Learned estimates of DFT results for possibly hypothetical materials

Within ML-r2SCAN+rVV10, amorphous Si97Y3 oxynitride with 68% N (remark: a learned potential made the glass) is found to have an energy of formation from the elements of -1.61 eV atom⁻¹.
The Ho_Zn defect in SrZnO2 (space group Pnma, no. 62) was studied in ML-DD-RSH-CAM (remark: further charges may be stable; 4f levels left out), where its (1+/0) charge transition level above the VBM equals 5.21 eV.
the InAlAs (12.5% In)/InAlAs (81.25% In) interface on GaAs(001) was studied in ML-HSE06+SOC (remark: this method failed a lab check), where its conduction band offset ΔE_c (positive if lower in In0.125Al0.875As) equals -0.50 eV.
Within ML-r²SCAN, Ca2TaMo4Ga3 (space group P-4m2) is found to have a Drude plasma frequency of 3.09 eV.
The Y_Sr defect in SrNiF6 (space group R-3m, no. 166) was studied in ML-HSE06 (remark: further charges may be stable), where its (1+/0) charge transition level above the VBM equals 2.11 eV.
Within ML-r2SCAN, quasi-harmonic to first order, ordered Cd0.75Hg0.25S (space group F-43m, no. 216) is found to have a r²SCAN orientation-averaged coefficient of linear thermal expansion at 300 K of 3.7 ppm/°C.
glassy Ge12Sn12Te24Se52 was studied in ML-r2SCAN+rVV10 (remark: a learned potential made the glass), where its E-modulus equals 18.1 GPa.
Dy2Ga6Fe9Co2 (space group P4mm) was studied in ML-r2SCAN, from the Fermi surface, where its directionally averaged Drude plasma energy equals 3.69 eV.
Within ML-r²SCAN, Li2MgHfSb2Mo3O18 (space group P1) is found to have a ΔH_f of -2.26 eV atom⁻¹.
Within ML-r2SCAN+rVV10 with HSE06 band edges, Ba2ZrS4(110) on Cu2O(110) is found to have a valence band offset ΔE_v (positive if lower in Cu2O) of -0.73 eV.
Within ML-r2SCAN+rVV10, La6GeP2Se3 (space group C2/m, no. 12) is found to have a Drude plasma frequency of 3.47 eV.
Within ML-r2SCAN with HSE06 band edges, the SrVO3/GaAs(001) contact (remark: this method failed a lab check) is found to have an n-type SBH of 0.80 eV.
Within ML-r2SCAN+rVV10 with HSE06 band edges, the LaGaO3(100) (orthorhombic perovskite structure)–Bi(0001) interface is found to have an n-type SBH of 2.18 eV.
Within ML-r2SCAN+rVV10, the CaF2(110) (fluorite structure)–CoAl(110) interface (remark: this method failed a lab check) is found to have a W_sep of 0.53 J/m^2.
Within ML-PBEsol, the (10-12) surface of Sm2Bi (space group P3m1, no. 156) is found to have an electron work function of 3.20 eV.
CaZn3S4 (space group P6_3/mmc, no. 194) (temp. 300 K) was studied in ML-r²SCAN, where its κ_lat without phonon-isotope scattering equals 7.0 W/mK.